Estimates for ideal, clean interfaces

At the ML-estimated r²SCAN+rVV10 level, a film of AuSn4(110) on monoclinic ZrO2(11-1) (remark: this method failed a lab check: work of separation) shows a work of separation of 0.59 J/m^2.